Surrogate-model predictions

CaF2 in Fm-3m, S on F moving with a neighbouring V_F [-2], fluorite-type; surrogate HSE06; kinetic barrier to long-range diffusion: 3.08 eV